Machine-learning estimates, not calculations

| Crystal | Space group | Case | Theory | Remark | Result |
|---|---|---|---|---|---|
| monoclinic ZrO2 | - | niobium in place of one zirconium atom beside iodine at an oxygen site | ML-estimated HSE06 | shallow levels aren't counted | +4/+2 level, VBM-referenced 0.58 eV |
| 4H-SiC | - | Co interstitial immediately neighbouring an extra N atom between lattice sites | estimated HSE06 | shallow levels aren't counted | +1/0 ionization level above the VBM 1.51 eV |
| α-quartz SiO2 | P3221 | Lu on Si's site next to interstitial vanadium (V, which isn't a vacancy) | ML-DFT-HSE06 | shallow levels aren't counted | acceptor ionization energy (-/0) 6.5 eV |
| wurtzite GaN | - | substitutional Ni on the Ga site and the P-on-Ga substitution on neighbouring sites | ML-estimated HSE06 | shallow levels aren't counted | +2/+1 charge-state transition energy above the VBM 0.08 eV |